Machine-learning estimates, not calculations

cubic C [Fd-3m], Cl(C)-Mn(i) associate by ML-HSE (remark: shallow levels aren't counted) => (2+/+) CTL above the VBM 1.66 eV
4H-SiC, B(C)-F(i) associate by ML-estimated HSE (remark: shallow levels aren't counted) => (2+/+) CTL above the VBM 0.33 eV
InGaZnO4 [P2/m], Lu on Ga's site next to Te on O's site, an ordered alloy by estimated HSE (remark: shallow levels aren't counted) => (5+/4+) CTL above the VBM 0.06 eV
2H-MoS2 [P63/mmc], Sc on Mo's site next to a vacancy of S by ML-predicted HSE (remark: shallow levels aren't counted) => (-/2-) CTL above the VBM 0.55 eV
hexagonal GaN, Li(Ga)-Se(N) associate by ML-estimated HSE (remark: shallow levels aren't counted) => acceptor ionization energy (0/-) 0.85 eV
monoclinic HfZrO4 [Pc], Ga(Zr)-Re(Hf) associate, ordered alloy by surrogate HSE (remark: shallow levels aren't counted) => (-/2-) CTL above the VBM 4.69 eV
cubic BAs [F-43m], Ti on B's site next to interstitial F by surrogate HSE (remark: shallow levels aren't counted) => acceptor ionization energy (0/-) 1.59 eV
monoclinic Ga2O3, C(O)-V(Ga) associate by estimated HSE (remark: shallow levels aren't counted) => (3+/+) CTL above the VBM 2.51 eV
α-BeO, Fe(Be)-Zr(Be) associate by surrogate HSE (remark: shallow levels aren't counted) => (+/0) CTL above the VBM 6.03 eV
monoclinic ZrO2 [P21/c], Ba on Zr's site next to Cl on O's site by ML-HSE (remark: shallow levels aren't counted) => (3+/+) CTL above the VBM 0.75 eV
h-BN, Ta(B)-H(i) associate by ML-estimated HSE (remark: shallow levels aren't counted) => (3+/+) CTL above the VBM 0.64 eV
zinc-blende AlAs [F-43m], Sr on Al's site next to interstitial As by surrogate HSE (remark: shallow levels aren't counted) => (+/0) CTL above the VBM 0.58 eV
zinc-blende ZnSe, W(Zn)-Li(i) associate by surrogate HSE (remark: shallow levels aren't counted) => acceptor ionization energy (0/-) 2.39 eV
zircon-type HfSiO4, Al(Si)-Be(i) associate by surrogate HSE (remark: shallow levels aren't counted) => (-/3-) CTL above the VBM 7.2 eV
zircon (ZrSiO4), Nb(Zr)-Cu(i) associate by ML-predicted HSE (remark: shallow levels aren't counted) => acceptor ionization energy (0/-) 5.65 eV
anatase TiO2 [I41/amd], S on O's site next to a vacancy of O by ML-predicted HSE (remark: shallow levels aren't counted) => (4+/2+) CTL above the VBM 2.07 eV
bixbyite In2O3 [Ia-3], Cu on In's site next to interstitial H by ML-HSE (remark: shallow levels aren't counted) => acceptor ionization energy (0/-) 1.36 eV
zinc-blende SiGe [F-43m], interstitial Fe next to interstitial O, an ordered alloy by ML-estimated HSE (remark: shallow levels aren't counted) => (+/0) CTL above the VBM 0.52 eV
α-Al2O3, Te(O)-V(O) associate by surrogate HSE (remark: shallow levels aren't counted) => (2+/+) CTL above the VBM 3.93 eV
o-HfO2 [Pca2_1], Sn(Hf)-Y(Hf) associate by estimated HSE (remark: shallow levels aren't counted) => (+/0) CTL above the VBM 0.49 eV
zinc-blende GaSb [F-43m], interstitial C next to interstitial Ga by estimated HSE (remark: shallow levels aren't counted) => (+/-) CTL above the VBM 0.59 eV
ZB InP, P(In)-Cu(i) associate by ML-HSE (remark: shallow levels aren't counted) => (3+/+) CTL above the VBM 0.39 eV
diamond cubic Si [Fd-3m], Te(Si)-Cu(i) associate by estimated HSE (remark: shallow levels aren't counted) => (2+/+) CTL above the VBM 0.32 eV
β-Si3N4 [P6_3/m], B(Si)-Li(i) associate by surrogate HSE (remark: shallow levels aren't counted) => (0/2-) CTL above the VBM 5.36 eV
Si2N2O [Cmc21], Al on Si's site next to I on O's site by ML-predicted HSE (remark: shallow levels aren't counted) => (2+/+) CTL above the VBM 0.44 eV
cubic MgO [Fm-3m], Na(Mg)-Co(i) associate by ML-HSE (remark: shallow levels aren't counted) => (+/0) CTL above the VBM 3.47 eV
A-La2O3, Ge(La)-Li(La) associate by surrogate HSE (remark: shallow levels aren't counted) => (3-/5-) CTL above the VBM 4.74 eV
wurtzite ZnO, Mn(i)-N(i) associate by surrogate HSE (remark: shallow levels aren't counted) => (3+/2+) CTL above the VBM 0.43 eV
CuAu-I ordered InGaAs2 [P-4m2], Nb on Ga's site next to P on In's site, an ordered alloy by surrogate HSE (remark: shallow levels aren't counted) => (+/0) CTL above the VBM 0.49 eV
diamond-cubic Ge, Bi(Ge)-Te(Ge) associate by estimated HSE (remark: shallow levels aren't counted) => (3+/+) CTL above the VBM 0.24 eV
α-quartz SiO2 [P3_221], Te(O)-O(i) associate by surrogate HSE (remark: shallow levels aren't counted) => (-/2-) CTL above the VBM 5.27 eV
rutile SnO2 [P42/mnm], Cd on Sn's site next to interstitial K by ML-estimated HSE (remark: shallow levels aren't counted) => acceptor ionization energy (0/-) 0.81 eV